Neural-network predictions for real and hypothetical materials (not simulated directly).

ML-DFT-HSE06 predicts that O vacancy in Gd10Zr6Ti4O35 [P2/m] (remark: further charges may be stable) has an acceptor ionization energy (−/0) of 4.15 eV. ML-r²SCAN+rVV10 with HSE06 band edges predicts that substitutional N on the S site (N_S) in SbPS₄ [P1̄] (remark: further charges may be stable) has an acceptor ionization energy (−/0) of 0.52 eV.